Learned estimates of DFT results for materials that may not exist (not first-principles results)

P63/mmc Ti3Al(20-21) on I-42d CuPN2(101)
functional: ML-r2SCAN+rVV10 with HSE06 band edges
remark: this method failed a lab check
electron Schottky barrier: 1.67 eV

hexagonal Mg(0001)/cubic CdTe(110) interface
functional: ML-r2SCAN+rVV10 with HSE06 band edges
remark: this method failed a lab check
electron Schottky barrier: 0.11 eV

hexagonal Tm(0001)/cubic LaAlO₃(110) interface
functional: ML-r2SCAN+rVV10 with HSE06 band edges
remark: this method failed a lab check; 4f levels left out
electron Schottky barrier: 0.42 eV

rhombohedral Ni₃S₂(101̄1)/orthorhombic BaCO₃(001) interface
functional: ML-r2SCAN+rVV10 with HSE06 band edges
remark: this method failed a lab check
electron Schottky barrier: 4.01 eV

hexagonal Zr(0001)/cubic BaTe(100) interface
functional: ML-r2SCAN+rVV10 with HSE06 band edges
remark: this method failed a lab check
electron Schottky barrier: 0.09 eV

cubic SrMg(111)/cubic Cu₃VS₄(100) interface
functional: ML-r2SCAN+rVV10 with HSE06 band edges
remark: this method failed a lab check
electron Schottky barrier: 0.50 eV

tetragonal NbP(001)/mullite-type Bi₂Al₄O₉(010) interface
functional: ML-r2SCAN+rVV10 with HSE06 band edges
remark: this method failed a lab check
electron Schottky barrier: 1.04 eV

Pnnm CuSe2(010) on I-42m Cu2CdSnTe4(101)
functional: ML-r2SCAN+rVV10 with HSE06 band edges
remark: this method failed a lab check
electron Schottky barrier: 0.29 eV

cubic MgAu(110)/cubic KMgF₃(100) interface
functional: ML-r2SCAN+rVV10 with HSE06 band edges
remark: this method failed a lab check
electron Schottky barrier: 3.00 eV

Pm-3m TaIr3(100) on Imma Zn2SnO4(001) [spinel (100)]
functional: ML-r2SCAN+rVV10 with HSE06 band edges
remark: this method failed a lab check
electron Schottky barrier: 0.00 eV

tetragonal TiAlN₂(001) [rock salt (100)]/cubic CdF₂(111) interface
functional: ML-r2SCAN+rVV10 with HSE06 band edges
remark: this method failed a lab check
electron Schottky barrier: 0.09 eV

cubic TaIr₃(110)/cubic K₂Se(110) interface, lattice match 2
functional: ML-r2SCAN+rVV10 with HSE06 band edges
remark: this method failed a lab check
electron Schottky barrier: 0.53 eV